Estimated by a model fitted to DFT

ML-predicted HSE06 gives interstitial silicon diffusion in HfO2 (Pca21) (polar orthorhombic, charge +2) an energy barrier for diffusion (excluding formation) of 1.71 eV. estimated HSE06 predicts that a nearest-neighbor pair of a Ti_C substitution and C in place of one Si atom in 4H-SiC (remark: shallow levels aren't counted) has an energy of the +2/+1 transition above the valence band top of 0.54 eV.